Predictions of a model fitted to DFT for known or invented materials

β-Al$_{1.25}$Ga$_{0.75}$O$_3$/β-Al$_{1.25}$In$_{0.25}$Ga$_{0.5}$O$_3$ heterojunction on β-Ga$_2$O$_3$(001) | an ML model of a dielectric-dependent hybrid + SOC (remark: this method failed a lab check) | band offset CBM(β-Al$_{1.25}$In$_{0.25}$Ga$_{0.5}$O$_3$) − CBM(β-Al$_{1.25}$Ga$_{0.75}$O$_3$): -0.4 eV
amorphous Al62Zr24B14 oxide | ML-DFT-r2SCAN (remark: a learned potential made the glass) | static dielectric constant: 11
orthorhombic perovskite yttrium orthocobaltite, Zr$_{\mathrm{Y}}$ center | ML-r²SCAN with HSE06 band edges (remark: further charges may be stable) | acceptor level (0/-) above E$_v$: 3.2 eV
KNbO$_3$/AgNbO$_3$ heterojunction on SrGeO$_3$(001) | an ML model of a dielectric-dependent hybrid + SOC (remark: this method failed a lab check) | band offset CBM(AgNbO$_3$) − CBM(KNbO$_3$): 0.1 eV
Sr$_2$YC$_2$O$_6$F$_3$ (Pbcn, No. 60), Va$_{\mathrm{O}}$ center | ML-r²SCAN with HSE06 band edges (remark: further charges may be stable) | acceptor level (0/-) above E$_v$: 6.4 eV
Ga$_2$Ni$_9$Cr (P4/mmm, No. 123) | ML-DFT-r2SCAN | ω$_p$: 2.7 eV
(10$\bar{1}$4) ZrCaN$_2$ surface (R$\bar{3}$m, No. 166) | ML-r²SCAN+rVV10 | ionization potential (IP): 3.5 eV
trimagnesium dinitride (Mg$_3$N$_2$) (I4/mmm, No. 139), (100) facet | ML-DFT-r2SCAN | surface energy γ: 1.1 J m⁻²